Values estimated by a neural network for real and hypothetical materials.

crystal & symmetry & method & F$_{vib}$(50 K) [meV atom⁻¹] \\
\hline
Cd3MnBr8 & R-3m & ML-r2SCAN+U+rVV10 & 18 \\
Cs2TlZn2F7 & I4/mmm & ML-r2SCAN meta-GGA & 32 \\
ReInB$_{2}$O$_{6}$ & P$\bar{1}$ & ML-r2SCAN+U & 98 \\
Cu$_{3}$La$_{7}$S$_{3}$O$_{12}$ & P$\bar{3}$m1 & ML-r2SCAN meta-GGA & 49 \\
AuCsTe & Pmma & ML-r2SCAN+rVV10 & 11 \\
Cu$_{3}$Co$_{6}$Fe$_{2}$MnSe$_{8}$O$_{4}$ & P$\bar{4}$3m & ML-r2SCAN meta-GGA & 37 \\
IrGeAsS & R3m & ML-r2SCAN meta-GGA & 38 \\
VZn7 & Fm-3m & ML-r2SCAN meta-GGA & 26 \\